# A fitted model's guesses for known or invented materials

Bi2MgTe4 (space group R-3m) by ML-r2SCAN and r2SCAN+rVV10 => clamped-ion dielectric permittivity ε(∞) 16